largely disordered Ni3Hf in contact with ZrO2, with 2 O/nm² at the interface was studied in ML-r2SCAN meta-GGA (remark: a learned potential made the glass), where its unrelaxed W_sep equals 4.06 J/m^2.
Within ML-r²SCAN+U, RbNiScF6 (Imma) is found to have a mh of 7.5 m_0.
Na5TaO5 (C2/c) was studied in ML-r2SCAN meta-GGA, where its CBM effective mass equals 0.52 m_0.
Within ML-r²SCAN+rVV10 with HSE06 band edges, the 1L-α-In2Se3 (tetrahedral In down)/Rh(100) interface (remark: this method failed a lab check) is found to have a barrier height ΦBn of 0.14 eV.